# Output of a DFT surrogate for materials that may not exist (not first-principles results)

compound	space group	functional	result
Ir3MoScSr2O14	P63/mmc	ML-HSE06 hybrid DFT	predicted E_gap 0.4 eV
AlLi3SiO5	Pna21	ML-r2SCAN meta-GGA	average electron effective mass 0.5 m0
Co3Cd2I8	P21/m	ML-r2SCAN meta-GGA	electronic part of the relative permittivity at the r²SCAN level 5.0
TiZrPb2O6	P-43m	ML-r2SCAN meta-GGA	electronic part of the relative permittivity at the r²SCAN level 6.3